Estimated by a model fitted to DFT

{"compound": "tetragonal GeO2", "space_group": "No. 136", "system": "interstitial W diffusion, rutile, q = +2", "method": "estimated HSE06 hybrid DFT", "migration barrier [eV]": 2.08}
{"compound": "monoclinic Al2O3", "space_group": "No. 12", "system": "interstitial Sb diffusion, θ-phase, q = +3", "method": "surrogate HSE06 hybrid DFT", "migration barrier [eV]": 1.35}